# Values estimated by a neural network for possibly hypothetical materials (not simulated directly)

| Formula | Theory | Remark | W_sep [J/m2] |
|---|---|---|---|
| bilayer LiOH | ML-r2SCAN+rVV10 | this method failed a lab check | 0.307 |
| bilayer TaNi₂TeSe | ML-r2SCAN+rVV10 | this method failed a lab check | 0.366 |
| bilayer ZrTe₅ | ML-r2SCAN+rVV10 | this method failed a lab check | 0.270 |
| bilayer GeBi₂Se₄ | ML-r2SCAN+rVV10 | this method failed a lab check | 0.302 |
| bilayer YOBr | ML-r2SCAN+rVV10 | this method failed a lab check | 0.242 |
| bilayer Bi₂Te₂Se | ML-r2SCAN+rVV10 | this method failed a lab check | 0.294 |
| bilayer C₂TeS | ML-r2SCAN+rVV10 | this method failed a lab check | 0.249 |
| bilayer Cu₂WS₄ | ML-r2SCAN+rVV10 | this method failed a lab check | 0.274 |
| bilayer Ca₃Cu₂O₄Cl₂ | ML-r2SCAN+rVV10 | this method failed a lab check | 0.323 |
| bilayer WFeCl₅ | ML-r2SCAN+rVV10 | this method failed a lab check | 0.214 |
| bilayer Ti₂SbTe₂ | ML-r2SCAN+rVV10 | this method failed a lab check | 0.382 |
| bilayer Bi2TeS2 | ML-r2SCAN+rVV10 | this method failed a lab check | 0.278 |
| bilayer CoNiSe₄ | ML-r2SCAN+rVV10 | this method failed a lab check | 0.686 |
| bilayer BePSe3 | ML-r2SCAN+rVV10 | this method failed a lab check | 0.245 |
| bilayer Ge2AsTe2 | ML-r2SCAN+rVV10 | this method failed a lab check | 0.337 |
| bilayer PtS | ML-r2SCAN+rVV10 | this method failed a lab check | 0.544 |